Learned estimates of DFT results for known or invented materials

[ML-r2SCAN] Rh₄Pd (#166): theoretical density = 12 g/cm^3
[ML-r2SCAN+U] Li₃Hf₄Ti₂Br₂O₁₁ (#6): theoretical density = 6.6 g/cm^3
[ML-r2SCAN] Ta12Al2WAu (I41/acd): theoretical density = 16 g/cm^3
[ML-r2SCAN] Pu₄Br₃ClO₂₀ (#2): theoretical density = 5.6 g/cm^3
[ML-r2SCAN] ZnY4Si3O13 (P63): theoretical density = 4.7 g/cm^3
[ML-r2SCAN] ZnSc₂O₄ (#12): theoretical density = 4.4 g/cm^3
[ML-r2SCAN] FeNi₆Au₅ (#65): theoretical density = 14 g/cm^3
[ML-r2SCAN] In₃Se₂S₂ (#12): theoretical density = 5.5 g/cm^3